A fitted model's guesses for materials that may not exist (not simulated directly):

ML-r2SCAN meta-GGA gives tetragonal Cd₂In₃Sn₄Au₇ (I4/mmm, tetragonal) a solar absorptance of an opaque sample of 18 %.